Estimates for ideal, clean interfaces

We ran ML-r²SCAN+rVV10 on I4/mmm Pt₂Si(112) grown on P6/mmm LaCu₂(10-11) and found that its work of separation W_sep is 2.95 J/m^2. We ran ML-r²SCAN+rVV10 on Pm-3m VTc(110) grown on Fd-3m HfMo₂(110) and found that its work of separation W_sep is 5.3 J/m^2.